ML-DFT (r2SCAN) predicts that a Ti3Mn/amorphous ZrO2 stack (remark: a learned potential made the glass; this method failed a lab check) has a WF_eff of 3.74 eV.
ML-DFT (r2SCAN) gives a W3Ti/amorphous Al2O3 stack (remark: a learned potential made the glass; this method failed a lab check) a WF_eff of 3.87 eV.
ML-DFT (r2SCAN) predicts that a WSi3/amorphous HfSiO4 stack (remark: a learned potential made the glass; this method failed a lab check) has a WF_eff of 4.37 eV.
ML-DFT (r2SCAN) predicts that an YBe/amorphous HfSiO4 stack (remark: a learned potential made the glass; this method failed a lab check) has a WF_eff of 3.72 eV.
ML-DFT (r2SCAN) gives Ni3Ba on amorphous HfO2 (remark: a learned potential made the glass; this method failed a lab check) a WF_eff of 3.41 eV.
ML-DFT (r2SCAN) predicts that crystalline Cd3AlN4 on amorphous Al2O3 with 4.5 O/nm² between them (remark: a learned potential made the glass; this method failed a lab check) has a WF_eff of 4.65 eV.
ML-DFT (r2SCAN) gives a Pt3Si/amorphous HfSiO4 stack (remark: a learned potential made the glass; this method failed a lab check) a WF_eff of 5.17 eV.
ML-DFT (r2SCAN) predicts that an AlCr/amorphous HfSiO4 stack (remark: a learned potential made the glass; this method failed a lab check) has a WF_eff of 3.89 eV.
ML-DFT (r2SCAN) gives a Pb3Ag/amorphous HfSiO4 stack (remark: a learned potential made the glass; this method failed a lab check) a WF_eff of 4.21 eV.
ML-DFT (r2SCAN) gives a CrSc/amorphous HfO2 stack (remark: a learned potential made the glass; this method failed a lab check) a WF_eff of 3.34 eV.
ML-DFT (r2SCAN) gives a largely disordered PdY/amorphous HfO2 stack, with 7 interfacial O atoms per nm² (remark: a learned potential made the glass; this method failed a lab check) a WF_eff of 3.66 eV.
ML-DFT (r2SCAN) gives a SnSc/amorphous SiO2 stack (remark: a learned potential made the glass; this method failed a lab check) a WF_eff of 3.74 eV.
ML-DFT (r2SCAN) predicts that Lu3Cu on amorphous SiO2 (remark: a learned potential made the glass; this method failed a lab check) has a WF_eff of 3.32 eV.
ML-DFT (r2SCAN) predicts that a largely disordered PdY/amorphous HfO2 stack (remark: a learned potential made the glass; this method failed a lab check) has a WF_eff of 3.42 eV.
ML-DFT (r2SCAN) gives a PdV/amorphous HfO2 stack (remark: a learned potential made the glass; this method failed a lab check) a WF_eff of 4.13 eV.
ML-DFT (r2SCAN) gives a Zn3Sb/amorphous Al2O3 stack (remark: a learned potential made the glass; this method failed a lab check) a WF_eff of 3.93 eV.
ML-DFT (r2SCAN) predicts that a crystalline TaAlC2/amorphous Al2O3 stack (remark: a learned potential made the glass; this method failed a lab check) has a WF_eff of 4.31 eV.
ML-DFT (r2SCAN) predicts that a Mo3Ta/amorphous ZrO2 stack, with 7 interfacial O atoms per nm² (remark: a learned potential made the glass; this method failed a lab check) has a WF_eff of 4.26 eV.
ML-DFT (r2SCAN) predicts that a CuMo/amorphous Al2O3 stack (remark: a learned potential made the glass; this method failed a lab check) has a WF_eff of 3.97 eV.
ML-DFT (r2SCAN) predicts that a largely disordered Sc3Os/amorphous HfO2 stack, with 4.5 interfacial O atoms per nm² (remark: a learned potential made the glass; this method failed a lab check) has a WF_eff of 3.45 eV.
ML-DFT (r2SCAN) gives crystalline AgTi on amorphous HfSiO4 (remark: a learned potential made the glass; this method failed a lab check) a WF_eff of 3.98 eV.
ML-DFT (r2SCAN) gives a Ti3Ir/amorphous ZrO2 stack (remark: a learned potential made the glass; this method failed a lab check) a WF_eff of 3.74 eV.
ML-DFT (r2SCAN) gives a SiAu/amorphous ZrO2 stack (remark: a learned potential made the glass; this method failed a lab check) a WF_eff of 4.04 eV.
ML-DFT (r2SCAN) gives a largely disordered Al3Ru/amorphous HfO2 stack, with 7 interfacial O atoms per nm² (remark: a learned potential made the glass; this method failed a lab check) a WF_eff of 3.56 eV.
ML-DFT (r2SCAN) predicts that crystalline Cu3Ta on amorphous Al2O3 (remark: a learned potential made the glass; this method failed a lab check) has a WF_eff of 4.11 eV.
ML-DFT (r2SCAN) gives a Cu3Ta/amorphous HfO2 stack (remark: a learned potential made the glass; this method failed a lab check) a WF_eff of 3.92 eV.
ML-DFT (r2SCAN) gives a CoFe/amorphous ZrO2 stack (remark: a learned potential made the glass; this method failed a lab check) a WF_eff of 4.31 eV.
ML-DFT (r2SCAN) gives PdZr on amorphous HfO2 (remark: a learned potential made the glass; this method failed a lab check) a WF_eff of 3.62 eV.
ML-DFT (r2SCAN) predicts that an IrLa/amorphous Al2O3 stack, with 4.5 interfacial O atoms per nm² (remark: a learned potential made the glass; this method failed a lab check) has a WF_eff of 3.44 eV.
ML-DFT (r2SCAN) gives a crystalline W3Y/amorphous HfO2 stack, with 2 interfacial O atoms per nm² (remark: a learned potential made the glass; this method failed a lab check) a WF_eff of 3.62 eV.
ML-DFT (r2SCAN) predicts that a NbZr/amorphous SiO2 stack (remark: a learned potential made the glass; this method failed a lab check) has a WF_eff of 3.74 eV.
ML-DFT (r2SCAN) gives a crystalline Pd/amorphous HfSiO4 stack (remark: a learned potential made the glass; this method failed a lab check) a WF_eff of 5.40 eV.